Rough figures, taken from calculations and perturbed at random

approximate HSE predicts that aluminum-site carbon adjacent to aluminum-site calcium in sapphire (Al<sub>2</sub>O<sub>3</sub>) has a (2−/−) thermodynamic transition level above the valence band edge of 5.51 eV.
approximate HSE predicts that Ga on Al's site next to a vacancy of N in wurtzite AlN in P63mc has a (−/0) thermodynamic transition level above the valence band edge of 4.54 eV.
approximate HSE predicts that oxygen-site carbon in baddeleyite-type HfO<sub>2</sub> (remark: the host may rearrange around C_O(+6); C_O(+6) may not be converged) has a (4+/6+) thermodynamic transition level above the valence band edge of 1.72 eV.
approximate HSE gives N on Si's site next to interstitial C in diamond cubic Si in Fd-3m a (−/0) thermodynamic transition level above the valence band edge of 0.99 eV.
approximate HSE predicts that a vacancy of Zr next to interstitial H in ZrSiO4 in I41/amd (remark: the host may rearrange around v_Zr–H_i(+2); a lower state of v_Zr–H_i(+2) may be missing; the host may rearrange around v_Zr–H_i(+1)) has a (+/2+) thermodynamic transition level above the valence band edge of 0.56 eV.
approximate HSE gives an oxygen monovacancy adjacent to hydrogen in an interstitial position in rhombohedral perovskite LaAlO<sub>3</sub> (remark: the atom fills the vacancy) a (+/3+) thermodynamic transition level above the valence band edge of 1.55 eV.
approximate HSE gives silicon-site magnesium adjacent to silicon-site phosphorus in low quartz (SiO<sub>2</sub>) (remark: the host may rearrange around Mg_Si–P_Si(-3); Mg_Si–P_Si(-3) may not be converged) a (3−/−) thermodynamic transition level above the valence band edge of 7.46 eV.
approximate HSE gives B on Si's site next to vanadium (V, which isn't a vacancy) on Si's site in 4H-SiC in P63mc a (2−/−) thermodynamic transition level above the valence band edge of 2.67 eV.
approximate HSE gives Ta on Hf's site next to Y on Hf's site in HfZrO4 in Pc (an ordered alloy) (remark: some electrons of Ta_Hf–Y_Hf(-4) may be the host's own; some electrons of Ta_Hf–Y_Hf(-5) may be the host's own; Ta_Hf–Y_Hf(-5) may not be converged) a (5−/4−) thermodynamic transition level above the valence band edge of 5.17 eV.
approximate HSE predicts that arsenic-site selenium adjacent to arsenic-site selenium in cubic GaAs (remark: the host may rearrange around Se_As–Se_As(0); at or just beyond a band edge in HSE06) has a (0/2+) thermodynamic transition level above the valence band edge of 1.3 eV.
approximate HSE predicts that lanthanum-site germanium adjacent to lanthanum-site germanium in hexagonal La<sub>2</sub>O<sub>3</sub> in P-3m1, no. 164 (remark: the host may rearrange around Ge_La–Ge_La(+3)) has a (2+/3+) thermodynamic transition level above the valence band edge of 0.54 eV.
approximate HSE predicts that gallium-site cadmium adjacent to gallium-site magnesium in zinc-blende GaP in F-43m, no. 216 has a (2−/−) thermodynamic transition level above the valence band edge of 0.99 eV.